crystal & symmetry & system & functional & estimated surface electronic gap [eV] \\
\hline
RbNa2BN2 & I4/mmm & (110) facet & ML-r2SCAN & 1.30 \\
Na2Li4Zn9Sn3P12 & Cm & (101) surface & ML-r2SCAN & 0.70 \\
CuSiO3 & Pm-3m & (110) surface & ML-r2SCAN & 1.09 \\
NiSb2O4 & P42/mbc & (100) facet & ML-r²SCAN+U & 1.87 \\
AlP & P63mc & (10-10) surface & ML-r2SCAN & 1.92 \\
HAc2AgSe4 & Cmcm & (010) surface & ML-r²SCAN+rVV10 & 1.32 \\
PdAgSCl & Pmma & (011) facet & ML-r²SCAN+rVV10 & 0.51 \\
BaCd2F6 & P-31m & (10-11) surface & ML-r2SCAN & 4.42 \\
VO(SO4) & P4 & (001) facet & ML-r²SCAN+U & 1.58 \\
RaAg2SiS4 & I222 & (011) facet & ML-r2SCAN & 1.45 \\
C5H22B11NSn & P-1 & (-121) facet & ML-r²SCAN+rVV10 & 3.53 \\
Hf4Be3CdN8 & P21/m & (001) facet & ML-r2SCAN & 1.27 \\
AlCrF6 & R-3 & (21-34) facet & ML-r²SCAN+U & 2.57 \\
Sn(SeO3)2 & P21/c & (10-2) facet & ML-r2SCAN & 2.73 \\
LuCuO2 & P63/mmc & (10-10) facet & ML-r2SCAN & 2.44 \\
SbCoO4 & P-1 & (001) facet & ML-r2SCAN & 1.08 \\
Li5NBr2 & Immm & (010) facet & ML-r2SCAN & 2.53 \\
SrO2 & C2/c & (10-1) facet & ML-r2SCAN & 3.42 \\
Cs4MnP2S8 & P-1 & (001) surface & ML-r²SCAN+rVV10 & 2.15 \\
Ca2OF2 & C2/m & (110) facet & ML-r²SCAN+rVV10 & 3.84 \\
La2Hf2O7 & C2/m & (111) surface & ML-r2SCAN & 4.31 \\
H5Sb3O10 & P-1 & (01-1) surface & ML-r²SCAN+rVV10 & 2.70 \\
Te2S3 & Cm & (100) surface & ML-r2SCAN & 0.78 \\
Mn2AlN2Cl & P21/m & (100) surface & ML-r2SCAN & 1.23 \\